(111)-oriented La4GeSeS surface (Ibca) by ML-r2SCAN+rVV10 => work function φ 2.83 eV
Ti4GaZn3 (Pmmm), (112) surface by ML-r2SCAN meta-GGA => work function φ 4.34 eV
(001)-oriented MgBiPd surface (Pnma) by ML-r2SCAN meta-GGA => work function φ 4.09 eV
(10-13)-oriented InGaO surface (P3m1) by ML-r2SCAN meta-GGA => work function φ 3.97 eV